Learned estimates of DFT results for materials that may not exist (not calculations):

[ML-DFT (r2SCAN)] AlCu2 (Cmcm), (110) surface: surface energy = 1.54 J/m2
[ML-DFT (r2SCAN)] tetragonal TlAlTe2 (I4/mcm, no. 140), (100) surface plane: surface energy = 0.16 J/m2